Machine-learning estimates, not calculations

ML-r2SCAN+rVV10 predicts that hafnium disilicide (111) with a lead(001) overlayer (remark: this method has passed no lab check, and failed one on pairs that react) has a work of separation of 1.14 J/m².

ML-r2SCAN+rVV10 gives a cubic Mo₃Ge(100)/monoclinic tantalum trisulfide (102̄) stack a work of separation of 2.25 J/m².

ML-r2SCAN+rVV10 predicts that a L12 NbRh₃(100)/tetragonal Zr₂Ni(211) stack has a work of separation of 5.05 J/m².

ML-r2SCAN+rVV10 gives a tetragonal AlInP₂(001) [zincblende (100)]/tetragonal strontium orthotitanate (001) stack a work of separation of 1.13 J/m².

ML-r2SCAN+rVV10 gives a face-centered cubic nickel(110)/rhombohedral barium hexafluorotitanate (101̄0) stack (remark: this method failed a lab check: work of separation) a work of separation of 0.59 J/m².

ML-r2SCAN+rVV10 gives I4/mmm Gd2BiO2(103) on C2/m Ga4GeO8(20-1) (remark: this method failed a lab check: work of separation) a work of separation of 1.02 J/m².

ML-r2SCAN+rVV10 gives a cubic Ta₃Al₂C(100)/β-CdUO₄(010) stack (remark: this method failed a lab check: work of separation) a work of separation of 2.71 J/m².

ML-r2SCAN+rVV10 gives P6/mmm ThNi2(0001) on P21/c Co2Al9(101) a work of separation of 4.03 J/m².

ML-r2SCAN+rVV10 gives P6/mmm VB2(10-12) on Fm-3m Ir(100) a work of separation of 5.62 J/m².

ML-r2SCAN+rVV10 predicts that a cubic YPt₃(111)/delafossite PtCoO₂(0001) stack has a work of separation of 5.02 J/m².

ML-r2SCAN+rVV10 gives an orthorhombic Sr₃GeO(100)/rhombohedral barium titanate (112̄0) stack a work of separation of 1.04 J/m².

ML-r2SCAN+rVV10 gives Sn-terminated titanium tin carbide (0001) with an iridium(111) overlayer (remark: this method has passed no lab check, and failed one on pairs that react) a work of separation of 3.68 J/m².

ML-r2SCAN+rVV10 predicts that a cubic YPd₃(111)/hexagonal niobium nitride (101̄1) stack has a work of separation of 3.25 J/m².

ML-r2SCAN+rVV10 predicts that Fd-3m LaRu2(111) on F-43m InSb(111)A (remark: this method failed a lab check: work of separation) has a work of separation of 2.23 J/m².

ML-r2SCAN+rVV10 gives an antiperovskite Na₃OCl(100)/cubic zinc diselenide (100) stack a work of separation of 1.1 J/m².

ML-r2SCAN+rVV10 gives a hexagonal Ta₂AlC(0001)/orthorhombic Pd₃Te₂(010) stack a work of separation of 3.58 J/m².